Within ML-HSE06+SOC, Al0.875Ga0.125As/GaAs0.375P0.625 on GaAs(001) (remark: this method failed a lab check) is found to have an electron barrier from the first layer into the second of 0.06 eV.

Within ML-HSE06+SOC, the In<sub>0.75</sub>Al<sub>0.25</sub>P/InAs heterojunction on a (001) InP substrate (remark: this method failed a lab check) is found to have an electron barrier from the first layer into the second of -0.81 eV.

the Al<sub>0.9375</sub>Ga<sub>0.0625</sub>As/AlAs<sub>0.3125</sub>P<sub>0.625</sub>Sb<sub>0.0625</sub> heterojunction on a (110) GaSb substrate was studied in ML-HSE06+SOC (remark: this method failed a lab check), where its electron barrier from the first layer into the second equals -0.22 eV.

the In<sub>0.125</sub>Ga<sub>0.875</sub>As<sub>0.1875</sub>Sb<sub>0.8125</sub>/AlAs<sub>0.5</sub>Sb<sub>0.5</sub> heterojunction on a (001) In<sub>0.375</sub>Al<sub>0.625</sub>As substrate was studied in ML-HSE06+SOC (remark: this method failed a lab check), where its electron barrier from the first layer into the second equals 0.11 eV.

Within ML-HSE06+SOC, Ge/AlAs0.3125P0.6875 on GaP(001) (remark: this method failed a lab check) is found to have an electron barrier from the first layer into the second of -0.41 eV.

the Al<sub>0.625</sub>Ga<sub>0.375</sub>N/In<sub>0.125</sub>Al<sub>0.3125</sub>Ga<sub>0.5625</sub>N heterojunction on a (0001) GaN substrate was studied in ML-HSE06+SOC (remark: this method failed a lab check), where its electron barrier from the first layer into the second equals -0.77 eV.

GaSb/ZnSe0.6875Te0.3125 on InP(110) was studied in ML-HSE06+SOC (remark: this method failed a lab check), where its electron barrier from the first layer into the second equals -0.14 eV.

the InAs<sub>0.875</sub>Sb<sub>0.125</sub>/Al<sub>0.25</sub>Ga<sub>0.75</sub>As<sub>0.25</sub>Sb<sub>0.75</sub> heterojunction on a (001) GaSb substrate was studied in ML-HSE06+SOC (remark: this method failed a lab check), where its electron barrier from the first layer into the second equals 0.82 eV.

Within ML-HSE06+SOC, the In<sub>0.5</sub>Ga<sub>0.5</sub>As<sub>0.9375</sub>P<sub>0.0625</sub>/GaP<sub>0.3125</sub>Sb<sub>0.6875</sub> heterojunction on a (001) InP substrate (remark: this method failed a lab check) is found to have an electron barrier from the first layer into the second of 0.66 eV.

CdTe/Hg0.5Zn0.0625Cd0.4375Te on CdTe(001) was studied in ML-HSE06+SOC (remark: this method failed a lab check), where its electron barrier from the first layer into the second equals -0.59 eV.

AlAs/In0.4375Al0.5625As0.9375P0.0625 on In0.875Al0.125P(001) was studied in ML-HSE06+SOC (remark: this method failed a lab check), where its electron barrier from the first layer into the second equals 0.03 eV.

the Si<sub>0.25</sub>Ge<sub>0.75</sub>/Si<sub>0.4375</sub>Ge<sub>0.5625</sub> heterojunction on a (001) Si<sub>0.25</sub>Ge<sub>0.75</sub> substrate was studied in ML-HSE06+SOC (remark: this method failed a lab check), where its electron barrier from the first layer into the second equals -0.20 eV.

the Cd<sub>0.875</sub>Mg<sub>0.125</sub>Se/In<sub>0.6875</sub>Al<sub>0.3125</sub>As<sub>0.875</sub>Sb<sub>0.125</sub> heterojunction on a (001) GaSb substrate was studied in ML-HSE06+SOC (remark: this method failed a lab check), where its electron barrier from the first layer into the second equals 0.01 eV.

the Hg<sub>0.6875</sub>Mg<sub>0.3125</sub>Se<sub>0.625</sub>Te<sub>0.375</sub>/HgTe heterojunction on a (001) Zn<sub>0.1875</sub>Mg<sub>0.8125</sub>Te substrate was studied in ML-HSE06+SOC (remark: this method failed a lab check), where its electron barrier from the first layer into the second equals -0.03 eV.

the Zn<sub>0.125</sub>Cd<sub>0.875</sub>S/In<sub>0.25</sub>Al<sub>0.75</sub>As heterojunction on a (001) In<sub>0.75</sub>Al<sub>0.25</sub>As substrate was studied in ML-HSE06+SOC (remark: this method failed a lab check), where its electron barrier from the first layer into the second equals 0.73 eV.

Within ML-HSE06+SOC, the Al<sub>0.6875</sub>Ga<sub>0.3125</sub>As<sub>0.6875</sub>P<sub>0.3125</sub>/GaAs<sub>0.8125</sub>P<sub>0.1875</sub> heterojunction on a (001) GaAs substrate (remark: this method failed a lab check) is found to have an electron barrier from the first layer into the second of -0.01 eV.